Learned estimates of DFT results for materials that may not exist.

amorphous Sr48N52 at 2.188 g/cm³ by ML-r²SCAN+rVV10 (remark: a learned potential made the glass) → E 48.3 GPa
Al2O3-Y2O3-HfO2 glass (25.9 mol% Y2O3 and 14.8 mol% HfO2, balance Al2O3) by ML-r²SCAN+rVV10 (remark: a learned potential made the glass) → E 133 GPa
amorphous Na47Zn32Hf21 oxide by ML-r²SCAN+rVV10 (remark: a learned potential made the glass) → E 67 GPa
N76B24 glass (ρ = 2.884 g/cm³) by ML-r²SCAN+rVV10 (remark: a learned potential made the glass) → E 471 GPa